Estimated by a model fitted to DFT

Formula & Theory & Remark & Result \\
\hline
Fm-3m HfB12(110) on Pm-3m LuMg(110) & surrogate r²SCAN+rVV10 & - & ideal work of separation (W$_{sep}$) 4.57 J/m^2 \\
Pt(111)/Hf-terminated HfB$_{2}$(0001) (aluminium diboride type) stack & surrogate r²SCAN+rVV10 & this method has passed no lab check, and failed one on pairs that react & separation work 6.34 J/m^2 \\
cementite-type Cr$_{3}$C(011)/C15 YRh$_{2}$(100) stack & surrogate r²SCAN+rVV10 & - & ideal work of separation (W$_{sep}$) 4.07 J/m^2 \\
cubic TaC(100)/orthorhombic Ba$_{3}$P$_{4}$(100) stack & surrogate r²SCAN+rVV10 & this method failed a lab check: work of separation & ideal work of separation (W$_{sep}$) 0.96 J/m^2 \\